CaSiO3 (P21/c), interstitial Y by ML-r2SCAN, against HSE06's band edges -> defect's deepest level, from the nearer band edge 2.0 eV
MgHgO2 (R-3m), Ni on Mg's site by ML-r2SCAN, against HSE06's band edges -> defect's deepest level, from the nearer band edge 0.9 eV
BN (#160), Hᵢ defect by ML-r2SCAN+rVV10, against HSE06's band edges -> defect's deepest level, from the nearer band edge 2.5 eV
LiMg2AgAs2 (I-42d), interstitial Ni by ML-r2SCAN+rVV10, against HSE06's band edges -> defect's deepest level, from the nearer band edge 0.38 eV